compound; space group; theory; result
BaSrPb3F10; P1; ML-DFT (r2SCAN); theoretical minimum κL 0.58 W/mK
MgOF3; P2_12_12_1; ML-r²SCAN+U and HSE06; maximum longitudinal piezoelectric stress coefficient 0.1 C/m2
LiIrZn; Fddd; ML-DFT (r2SCAN); hyperbolic window width 0.00 eV
AlNi42Pt15Rh7; P-3; ML-DFT (r2SCAN); elastic constant C11 362 GPa